Machine-learning estimates, not calculations

With surrogate r²SCAN+rVV10, we obtain for a film of trigonal Co2AlSi2(0001) on hexagonal Be(0001) a W_sep of 2.66 J/m².

With surrogate r²SCAN+rVV10, we obtain for a film of monoclinic Pd5B2(100) on rhombohedral YOF(0001) (remark: this method failed a lab check: work of separation) a W_sep of 0.56 J/m².

Calculations on a film of D88 Ti5Si3(0001) on cubic LiZn(111) with surrogate r²SCAN+rVV10 yield a W_sep of 2.6 J/m².

With surrogate r²SCAN+rVV10, we obtain for a film of orthorhombic YSi(111) on cubic ZnAl2O4(110) (remark: this method failed a lab check: work of separation) a W_sep of 1.67 J/m².

Calculations on a film of rhombohedral RbPrSe2(0001) on rhombohedral Bi2Te2Se(0001) with surrogate r²SCAN+rVV10 yield a W_sep of 0.33 J/m².

With surrogate r²SCAN+rVV10, we obtain for P6/mmm FeSn(10-10) on P42/nmc HfO2(100) (remark: this method failed a lab check: work of separation) a W_sep of 0.77 J/m².

Calculations on a film of orthorhombic BaPd(010) on vacancy-ordered double perovskite Cs2ZrCl6(100) with surrogate r²SCAN+rVV10 (remark: this method failed a lab check: work of separation) yield a W_sep of 0.24 J/m².

Calculations on a film of cubic LaPd3(100) on hexagonal Hf(0001) with surrogate r²SCAN+rVV10 yield a W_sep of 4.62 J/m².

Calculations on a film of rock-salt PaAs(100) on tetragonal Ti4O5(001) with surrogate r²SCAN+rVV10 yield a W_sep of 1.81 J/m².

Calculations on a film of rhombohedral Bi3Se4(0001) on tetragonal Y2BiO2(103) with surrogate r²SCAN+rVV10 yield a W_sep of 0.84 J/m².

With surrogate r²SCAN+rVV10, we obtain for a film of fcc Cu(111) on α-Ga(100) a W_sep of 2.58 J/m².

With surrogate r²SCAN+rVV10, we obtain for a film of tetragonal La2O2Te(102) on rhombohedral RbHoS2(10-11) a W_sep of 0.76 J/m².

Calculations on P4/mmm CuAu(001) on I4/mmm SnF4(001) with surrogate r²SCAN+rVV10 (remark: this method failed a lab check: work of separation) yield a W_sep of 0.72 J/m².

With surrogate r²SCAN+rVV10, we obtain for a film of trigonal IrGe4(0001) on hexagonal Tm(0001) a W_sep of 3.73 J/m².

Calculations on Fm-3m Au(111) on Im-3m Cs(110) with surrogate r²SCAN+rVV10 yield a W_sep of 1.13 J/m².

Calculations on Mo(110) on a TaN(10−11) (ε-TaN type) substrate with surrogate r²SCAN+rVV10 (remark: this method has passed no lab check, and failed one on pairs that react) yield a W_sep of 4.12 J/m².

Calculations on P63/mmc Ho(10-10) on R-3m Sr3P2O8(01-12) with surrogate r²SCAN+rVV10 (remark: this method failed a lab check: work of separation) yield a W_sep of 1.38 J/m².

Calculations on P-4m2 CdZnTe2(100) [zincblende (110)] on Pnma BaBr2(100) with surrogate r²SCAN+rVV10 yield a W_sep of 0.32 J/m².

Calculations on I4/mmm VNi3(001) on Pm-3m PrMg(100) with surrogate r²SCAN+rVV10 yield a W_sep of 3.31 J/m².

With surrogate r²SCAN+rVV10, we obtain for a film of tetragonal Fe2B(001) on trigonal GeO2(01-11) (remark: this method failed a lab check: work of separation) a W_sep of 2.27 J/m².

Calculations on Pm-3m YbIn(100) on Fm-3m CaF2(110) with surrogate r²SCAN+rVV10 (remark: this method failed a lab check: work of separation) yield a W_sep of 1.02 J/m².

With surrogate r²SCAN+rVV10, we obtain for a film of L12 VIr3(111) on corundum-type Mg4Nb2O9(0001) (remark: this method failed a lab check: work of separation) a W_sep of 0.95 J/m².

With surrogate r²SCAN+rVV10, we obtain for Cmcm InPO4(011) on P-3m1 La2O3(01-11) a W_sep of 1.24 J/m².

Calculations on a film of tetragonal TiAl(110) on rhombohedral NaTmS2(10-14) with surrogate r²SCAN+rVV10 (remark: this method failed a lab check: work of separation) yield a W_sep of 1.47 J/m².

Calculations on a film of tetragonal SrHCl(001) on orthorhombic Te2SO7(010) with surrogate r²SCAN+rVV10 yield a W_sep of 0.19 J/m².

With surrogate r²SCAN+rVV10, we obtain for a film of zircon-type HfSiO4(110) on tetragonal CaO2(001) a W_sep of 0.57 J/m².

With surrogate r²SCAN+rVV10, we obtain for R-3m As(0001) on F-43m AlP(111)A (remark: this method failed a lab check: work of separation) a W_sep of 0.97 J/m².

With surrogate r²SCAN+rVV10, we obtain for a film of WC-type MoP(10-10) on hexagonal Ru7B3(10-10) a W_sep of 3.92 J/m².

Calculations on a film of cubic HfN(100) on C49 ZrSi2(001) with surrogate r²SCAN+rVV10 yield a W_sep of 2.14 J/m².

Calculations on Y(0001) on an orthorhombic perovskite-type LaGaO3(120) substrate with surrogate r²SCAN+rVV10 (remark: this method failed a lab check: a work of adhesion's change between two substrates) yield a W_sep of 2.86 J/m².

With surrogate r²SCAN+rVV10, we obtain for a film of L21 Co2FeAl(110) on face-centered cubic Ag(110) a W_sep of 2.69 J/m².

Calculations on Ni(001) on a rock salt-type TiC(001) substrate with surrogate r²SCAN+rVV10 (remark: this method has passed no lab check, and failed one on pairs that react) yield a W_sep of 3.56 J/m².